Machine-learning estimates, not calculations

{"compound": "4H-silicon carbide", "space_group": "#186", "system": "complex of Bi replacing C and Ga replacing C", "method": "ML-DFT-HSE06", "binding energy (positive if they attract) (Bi_C(+1) + Ga_C(-1) → Bi_C–Ga_C(0)) [eV]": 0.54}
{"compound": "silicon", "system": "Bi_i diffusion, neutral charge state", "method": "estimated DFT-r2SCAN", "migration barrier [eV]": 1.33}
{"compound": "aluminum nitride", "system": "complex of Y replacing Al and a Be interstitial defect", "method": "ML-estimated DFT-HSE06", "remark": "shallow levels aren't counted", "transition level above valence band (+2/0) [eV]": 3.84}
{"compound": "tetragonal zirconium oxide", "space_group": "#137", "system": "diffusion of the Ni_Zr-Va_Zr complex, 2- charge state", "method": "ML-predicted DFT-HSE06", "migration barrier [eV]": 3.11}